Surrogate-model predictions

estimated r²SCAN+rVV10 predicts that rhombohedral Sb (0001) deposited on fluorite-type NiSi2 (111) has an ideal work of separation of 0.65 J m⁻².

estimated r²SCAN+rVV10 gives tetragonal AgGaS2 (101) deposited on monoclinic LaVO4 (011) an ideal work of separation of 0.6 J m⁻².

estimated r²SCAN+rVV10 predicts that orthorhombic V3B4 (110) deposited on pyrite-type RuTe2 (100) (remark: this method failed a lab check: work of separation) has an ideal work of separation of 1.69 J m⁻².

estimated r²SCAN+rVV10 predicts that Pm-3m NdB6(111) on Fm-3m TiC(100) has an ideal work of separation of 1.88 J m⁻².

estimated r²SCAN+rVV10 predicts that fluorite-type PrH2 (111) deposited on L12 NbIr3 (100) has an ideal work of separation of 3.56 J m⁻².

estimated r²SCAN+rVV10 gives tetragonal NbAs (001) deposited on tetragonal SrMoO4 (001) (remark: this method failed a lab check: work of separation) an ideal work of separation of 1.88 J m⁻².

estimated r²SCAN+rVV10 predicts that cubic LaSn3 (110) deposited on C15 ScNi2 (100) has an ideal work of separation of 2.87 J m⁻².

estimated r²SCAN+rVV10 gives trigonal SrMg2Bi2 (10-11) deposited on monoclinic AlNbO4 (20-1) an ideal work of separation of 0.59 J m⁻².

estimated r²SCAN+rVV10 gives Ca (111) on a ZnGa2O4 (001) (spinel structure) substrate (remark: this method failed a lab check: a work of adhesion's change between two substrates) an ideal work of separation of 1.9 J m⁻².

estimated r²SCAN+rVV10 predicts that cubic MgAu (110) deposited on trigonal BaMg2Sb2 (0001) (remark: this method failed a lab check: work of separation) has an ideal work of separation of 1.04 J m⁻².

estimated r²SCAN+rVV10 gives P63/mmc Tc(0001) on P63/mmc Pr(0001) an ideal work of separation of 3.31 J m⁻².

estimated r²SCAN+rVV10 gives P212121 BaSiO3(001) on Pbam Ca2SnO4(010) an ideal work of separation of 1.53 J m⁻².

estimated r²SCAN+rVV10 predicts that P6/mmm NdGa2(10-12) on Pm-3m MgAg(111) has an ideal work of separation of 2.07 J m⁻².

estimated r²SCAN+rVV10 predicts that monoclinic NbSb2 (10-1) deposited on fcc Rh (110) has an ideal work of separation of 3.38 J m⁻².

estimated r²SCAN+rVV10 predicts that NaTl-type LiGa (111) deposited on tetragonal TiAlN2 (001) [rock salt (100)] has an ideal work of separation of 1.4 J m⁻².

estimated r²SCAN+rVV10 predicts that Ce (001) on a TiB (101) (FeB structure) substrate (remark: this method has passed no lab check, and failed one on pairs that react) has an ideal work of separation of 3.35 J m⁻².

estimated r²SCAN+rVV10 gives rhombohedral LaAlO3 (11-20) deposited on spinel MgSc2S4 (110) an ideal work of separation of 1.47 J m⁻².

estimated r²SCAN+rVV10 gives Fm-3m Ir2P(100) on F-43m BP(100) (remark: this method failed a lab check: work of separation) an ideal work of separation of 5.71 J m⁻².

estimated r²SCAN+rVV10 predicts that cubic Yb (110) deposited on loellingite FeAs2 (010) (remark: this method failed a lab check: work of separation) has an ideal work of separation of 2.35 J m⁻².

estimated r²SCAN+rVV10 predicts that PbFCl-type CaHBr (001) deposited on cubic BaO (100) has an ideal work of separation of 0.28 J m⁻².

estimated r²SCAN+rVV10 gives tetragonal PrOCl (001) deposited on delafossite CuCrO2 (1-102) an ideal work of separation of 0.54 J m⁻².

estimated r²SCAN+rVV10 predicts that trigonal AlPO4 (0001) deposited on trigonal BaMg2Bi2 (0001) has an ideal work of separation of 1.77 J m⁻².

estimated r²SCAN+rVV10 gives Pm-3m MgPd(110) on R-3m TlBiTe2(01-12) (remark: this method failed a lab check: work of separation) an ideal work of separation of 1.18 J m⁻².

estimated r²SCAN+rVV10 gives Os (0001) on a VN (110) (rock salt structure) substrate (remark: this method has passed no lab check, and failed one on pairs that react) an ideal work of separation of 3.94 J m⁻².

estimated r²SCAN+rVV10 predicts that body-centered tetragonal In (101) deposited on β′-TaRu (111) has an ideal work of separation of 3.14 J m⁻².

estimated r²SCAN+rVV10 predicts that Cmc21 Sr2Nb2O7(010) on Fd-3m ZnAl2O4(100) has an ideal work of separation of 1.21 J m⁻².

estimated r²SCAN+rVV10 gives Fm-3m ThN(100) on P63/mmc Ho(0001) an ideal work of separation of 2.33 J m⁻².

estimated r²SCAN+rVV10 gives cubic CoSi (100) deposited on hexagonal Co (10-11) an ideal work of separation of 4.11 J m⁻².

estimated r²SCAN+rVV10 predicts that Zr(0001) on YTaO4(010) (M′-fergusonite structure) (remark: this method failed a lab check: a work of adhesion's change between two substrates) has an ideal work of separation of 1.7 J m⁻².

estimated r²SCAN+rVV10 gives cubic TiC (100) deposited on rock-salt KF (100) (remark: this method failed a lab check: work of separation) an ideal work of separation of 0.3 J m⁻².

estimated r²SCAN+rVV10 predicts that β-W (100) deposited on orthorhombic CrB (010) has an ideal work of separation of 5.9 J m⁻².

estimated r²SCAN+rVV10 gives cubic ErSb (100) deposited on orthorhombic Hf3AlN (010) an ideal work of separation of 2.34 J m⁻².